Task: estimate the ML-r2SCAN+rVV10 result for Rb6K3AlP4 (space group P63/mmc).
Answer: density of states effective mass for electrons 0.261 m_e